Learned estimates of DFT results

| compound | method | remark | Young's modulus [GPa] |
|---|---|---|---|
| amorphous Te0.63Si0.16Ge0.13S0.08 | ML-r2SCAN+rVV10 | a learned potential made the glass | 18.0 |
| amorphous In0.64Na0.36O1.14 | ML-r2SCAN+rVV10 | a learned potential made the glass | 78 |
| Mn0.82W0.09Nb0.09 glass | ML-DFT (r2SCAN) | a learned potential made the glass; the modulus is about 15% above a fully relaxed glass's | 109 |
| amorphous Se-Te (30 at.% Te, balance Se) | ML-r2SCAN+rVV10 | a learned potential made the glass | 14.7 |